Task: estimate the ML-r2SCAN+rVV10 result for amorphous As23Ge33S19Se25 (remark: a learned potential made the glass).
Answer: average CN 2.9

Task: estimate the ML-r2SCAN+rVV10 result for amorphous Si19Zn81 (remark: a learned potential made the glass).
Answer: average CN 9.0

Task: estimate the ML-r²SCAN result for amorphous Co53Fe35B12 (at.%) (remark: a learned potential made the glass).
Answer: average CN 12.4

Q: What does ML-r2SCAN+rVV10 give for amorphous Nb29Bi20Se51 (at.%) (remark: a learned potential made the glass)?
A: The average CN is 5.2.